# Machine-learning estimates for materials that may not exist

WMnFeSi6 (space group No. 62) by ML-r²SCAN → bulk modulus 194 GPa
Sr2Zn15P3Pd4Au4 (space group No. 83) by ML-r²SCAN → bulk modulus 99 GPa
Y3Cu3Ge3Bi2Se12 (space group No. 15) by ML-r²SCAN+rVV10 → bulk modulus 50.8 GPa
Rb2TcH9 (space group No. 189) by ML-r²SCAN → bulk modulus 16.6 GPa
Dy5Mg2 (space group No. 139) by ML-r²SCAN → bulk modulus 41.3 GPa
Y6InCo4MoRh3 (space group Pm-3) by ML-r²SCAN → bulk modulus 100 GPa
MnAl2Sn (space group Cmmm) by ML-r²SCAN → bulk modulus 72 GPa
Th2Ge3Sb (space group No. 225) by ML-r²SCAN → bulk modulus 87 GPa
Ba2Sn3Ge2 (space group C2/m) by ML-r²SCAN → bulk modulus 37.8 GPa
In2Bi3B2Te6As5 (space group No. 2) by ML-r²SCAN+rVV10 → bulk modulus 26.3 GPa
C8H22MnSi2 (space group No. 2) by ML-r²SCAN+rVV10 → bulk modulus 10.3 GPa
CaSc2Cu4Si4 (space group Immm) by ML-r²SCAN → bulk modulus 113 GPa
CuCrHfSe4 (space group No. 74) by ML-r²SCAN → bulk modulus 76 GPa
Bi3TeS6 (space group No. 2) by ML-r²SCAN → bulk modulus 22.9 GPa
Al5Ni4Pt6 (space group No. 88) by ML-r²SCAN+rVV10 → bulk modulus 211 GPa
Li3NiCoMnO6 (space group C2) by ML-r²SCAN+U → bulk modulus 143 GPa
Li2MnP2W (space group No. 1) by ML-r²SCAN → bulk modulus 79 GPa
Ti4Si10Ag3Pt2Rh (space group No. 12) by ML-r²SCAN+rVV10 → bulk modulus 150 GPa
CsCu3O2(AsO4)2 (space group C2/m) by ML-r²SCAN → bulk modulus 35.7 GPa
HgMnSiO4 (space group No. 148) by ML-r²SCAN+U → bulk modulus 81 GPa
RbLa4Pd15 (space group No. 123) by ML-r²SCAN → bulk modulus 94 GPa
MgV4O10 (space group No. 6) by ML-r²SCAN+U+rVV10 → bulk modulus 74 GPa
Ba37VPd28S11 (space group No. 215) by ML-r²SCAN+rVV10 → bulk modulus 38.4 GPa
LaCdPdSi2 (space group No. 187) by ML-r²SCAN → bulk modulus 102 GPa